A fitted model's guesses for known or invented materials (not simulated directly):

ML-HSEsol run on La₆Sc₄Ga₃Al₂DyO₂₄ in I-4 (remark: 4f levels left out) finished: estimated band gap = 5.59 eV
ML-r²SCAN with HSE06 band edges run on Ca₂Ga₂Se₂S₃ in P-3m1, I dopant on a Se site (I_Se), in the growth that favours it most (remark: further charges may be stable) finished: defect formation energy at mid-gap = 0.65 eV